Estimates, from a fitted model

For each compound: ML-estimated formation enthalpy [eV atom⁻¹]; ML-estimated volume modulus [GPa]; ML-estimated highest optical phonon frequency [THz]; ML-estimated room-temperature thermal conductivity [W/m·K]
Sr5N3, -0.67, 52, 12.1, 2.7
La1.84Pr0.16O3 (P-3m1, trigonal), -3.74, 115, 15.6, 2.2
Mg1 Sr1, -0.07, 20.3, 5.58, 32
H3 In1 S3, -0.36, 13.7, 73.9, 1.9
Dy2Cl, -1.30, 48.7, 5.84, 4.7
Ag1 Se1, -0.10, 40.8, 6.01, 2.3
Li3ScF6 (C2/c), -3.63, 55, 17.4, 3.5
F16 Fe2 Na7 Nd1, -3.11, 52, 16.8, 2.0
Mg1 Mn1 Si1, -0.26, 74, 11.0, 4.1
Co1 Fe1 O2, -1.40, 164, 16.5, 7.6
MgSi2, -0.03, 63, 12.4, 15
Co3V7, -0.16, 207, 10.4, 15
Ge23 P4, 0.00, 63, 10.9, 4.5
Cu2OF2, -1.44, 83, 20.7, 2.9
Ag1 Cu3 S4, -0.24, 79, 10.9, 7.6
Ga2(MoO4)3, -2.01, 35.8, 29.7, 3.8